Estimated by a model fitted to DFT

Calculations on a pair made of Si replacing O and Zr replacing Hf in baddeleyite-type HfO2 with ML-HSE06 yield an E_bind (energy released on pairing) for Fermi energy at the conduction band edge of 0.08 eV.

With ML-HSE06, we obtain for a pair made of an interstitial Cl atom and an interstitial O atom in 4H-SiC (remark: shallow levels aren't counted) a (+/-) transition level above the valence band of 2.13 eV.